triclinic Ir2O(SO4)2·8H2O (P-1) by ML-r2SCAN+U → G-modulus 17 GPa
monoclinic Sn4Cr3La3Ge3P (C2) by ML-r2SCAN meta-GGA → G-modulus 43 GPa
MnSc4Cr5ReO28 (P1) by ML-r2SCAN+rVV10 → G-modulus 20 GPa
MnNb8V2MoPd7 (Cm) by ML-r2SCAN meta-GGA → G-modulus 64 GPa